(011) HfAsO3Br3 surface [P-1, No. 2]; ML-DFT (r2SCAN); surface energy 0.1 J/m²
(100) intermetallic V13Re2 surface [P-1, No. 2]; ML-DFT (r2SCAN); surface energy 2.9 J/m²
(010) SrCa2GeS4 surface [Cm, No. 8]; ML-DFT (r2SCAN); surface energy 0.6 J/m²
(112) intermetallic Co2NiPt3 surface [Cmmm, No. 65]; ML-DFT (r2SCAN); surface energy 1.9 J/m²